Formula; Symmetry; Functional; Reflectance (550 nm) [%]
Cu3ScZn; P6/mmm, #191; ML-r2SCAN; 58.6
AlLa4; I4/m, #87; ML-r2SCAN; 70.9
RhWY2; P4/mmm, #123; ML-r2SCAN; 53.3
Ba3Sn4Zn4; Immm, #71; ML-r2SCAN; 51.7
Au6LaPd6; Immm, #71; ML-r2SCAN; 52.7
Au4Ca3Hf; P4/mmm, #123; ML-r2SCAN; 46.0
AsCu2La2Pt4; I4/mmm, #139; ML-r2SCAN; 47.5
InNi6Sb; Pmm2, #25; ML-r2SCAN; 54.0
NOTi6; P-31c, #163; ML-r2SCAN; 54.2
Hf3Te2Y2; I4/mmm, #139; ML-r2SCAN; 40.2
FeLaRu2Si2; Cmmm, #65; ML-r2SCAN; 48.6
C3CaPd5; P4/mmm, #123; ML-r2SCAN; 49.6